ML-DFT (r2SCAN) predicts that Ba2Mn3Te2Se4O18(100) surface in P21/c has an E_surf of 0.43 J/m^2.
ML-r2SCAN+rVV10 gives Ni6BeSi(110) surface in P4/mmm an E_surf of 2.78 J/m^2.
ML-DFT (r2SCAN) gives the (001) surface of LiRh(SO4)2 in C2/m an E_surf of 0.43 J/m^2.
ML-DFT (r2SCAN) gives HfMnNi4P2(110) surface in I4mm an E_surf of 1.78 J/m^2.
ML-DFT-PBEsol predicts that the (11-20) surface of Ta5Nb2Ni6 in P3m1 has an E_surf of 2.82 J/m^2.
ML-r2SCAN+U+rVV10 gives Ni3TiO5(100) surface in C2/m an E_surf of 1.27 J/m^2.
ML-DFT (r2SCAN) predicts that LaCr4InGa24Mo4(110) surface in P4/mmm has an E_surf of 1.27 J/m^2.
ML-r2SCAN+rVV10 predicts that ordered Hg0.25Mg0.75S(100) surface in P-43m has an E_surf of 0.81 J/m^2.
ML-r2SCAN+rVV10 predicts that NH4InI3(021) surface in Pmm2 has an E_surf of 0.18 J/m^2.
ML-DFT (r2SCAN) gives the (112) surface of B28C3 in P1 an E_surf of 2.93 J/m^2.
ML-DFT (r2SCAN) gives La2TiRuO6(011) surface in P21/c an E_surf of 1.46 J/m^2.
ML-DFT (r2SCAN) gives YOsC(102) surface in P42/mmc an E_surf of 1.85 J/m^2.